ML-r²SCAN with HSE06 band edges gives Pd5In3 in contact with ZnTe (001) (remark: this method failed a lab check) an electron barrier of 1.23 eV.
ML-r²SCAN with HSE06 band edges gives TaNi2Ga on CdSe(0001) (remark: this method failed a lab check) an electron barrier of -0.35 eV.
ML-r²SCAN with HSE06 band edges predicts that PtGe2 in contact with 4H-SiC (0001) (remark: this method failed a lab check) has an electron barrier of 1.65 eV.
ML-r²SCAN with HSE06 band edges predicts that HfGe in contact with SiGe (001) (remark: this method failed a lab check) has an electron barrier of 0.58 eV.
ML-r²SCAN with HSE06 band edges predicts that VRh in contact with Ga2AsP (001) (remark: this method failed a lab check) has an electron barrier of 1.01 eV.
ML-r²SCAN with HSE06 band edges predicts that YB12 on 3C-SiC(110) (remark: this method failed a lab check) has an electron barrier of 0.67 eV.
ML-r²SCAN with HSE06 band edges predicts that ErPt2 in contact with ZnO (000-1) (remark: this method failed a lab check; 4f levels left out) has an electron barrier of -0.07 eV.
ML-r²SCAN with HSE06 band edges gives WIr3 in contact with AlGaN2 (000-1) (remark: this method failed a lab check) an electron barrier of 2.11 eV.
ML-r²SCAN with HSE06 band edges predicts that ErSi in contact with Ge (110) (remark: this method failed a lab check; 4f levels left out) has an electron barrier of 0.53 eV.
ML-r²SCAN with HSE06 band edges predicts that Ta2C in contact with BeTe (001) (remark: this method failed a lab check) has an electron barrier of 1.86 eV.
ML-r²SCAN with HSE06 band edges gives ScB12 on SiGe(001) (remark: this method failed a lab check) an electron barrier of 0.54 eV.
ML-r²SCAN with HSE06 band edges gives LaSe in contact with 6H-SiC (000-1) (remark: this method failed a lab check) an electron barrier of 2.63 eV.
ML-r²SCAN with HSE06 band edges predicts that TaMoN in contact with Ga2AsP (001) (remark: this method failed a lab check) has an electron barrier of 1.04 eV.
ML-r²SCAN with HSE06 band edges gives Be in contact with ZnO (10-10) (remark: this method failed a lab check) an electron barrier of -0.36 eV.
ML-r²SCAN with HSE06 band edges gives HfRh3 in contact with 6H-SiC (0001) (remark: this method failed a lab check) an electron barrier of 1.22 eV.
ML-r²SCAN with HSE06 band edges gives ScNi2 in contact with InAlAs2 (001) (remark: this method failed a lab check) an electron barrier of 0.34 eV.
ML-r²SCAN with HSE06 band edges gives Hf3Rh5 in contact with 6H-SiC (0001) (remark: this method failed a lab check) an electron barrier of 1.18 eV.
ML-r²SCAN with HSE06 band edges gives Nb3Ga in contact with GaN (0001) (remark: this method failed a lab check) an electron barrier of 0.68 eV.
ML-r²SCAN with HSE06 band edges gives Sc5Si3 in contact with Si (110), with segregated La (remark: this method failed a lab check) an electron barrier of 0.24 eV.
ML-r²SCAN with HSE06 band edges gives VPt2 in contact with SiGe (110) (remark: this method failed a lab check) an electron barrier of 0.84 eV.
ML-r²SCAN with HSE06 band edges gives Nb3Au2 in contact with diamond (110) (remark: this method failed a lab check) an electron barrier of 4.39 eV.
ML-r²SCAN with HSE06 band edges gives TaPt2 in contact with BeTe (001) (remark: this method failed a lab check) an electron barrier of 2.07 eV.
ML-r²SCAN with HSE06 band edges gives ZrNi3 in contact with 6H-SiC (000-1) (remark: this method failed a lab check) an electron barrier of 1.13 eV.
ML-r²SCAN with HSE06 band edges predicts that WRh3 in contact with AlGaN2 (0001) (remark: this method failed a lab check) has an electron barrier of 2.39 eV.